Machine-learning estimates, not calculations

Crystal; Symmetry; Case; Theory; Result
3C-SiC; F-43m; Zn on Si's site next to a vacancy of Si; ML-predicted HSE06; E_b for (Zn(Si)–V(Si))^+ formed from Zn(Si)^0 + V(Si)^+ (positive = bound) 0.8 eV
CuAu-type In0.5Ga0.5As; -; O(i)–Fe(Ga) pair, an ordered alloy; surrogate HSE06; E_b for (Fe(Ga)–O(i))^0 formed from Fe(Ga)^0 + O(i)^0 (positive = bound) 0.16 eV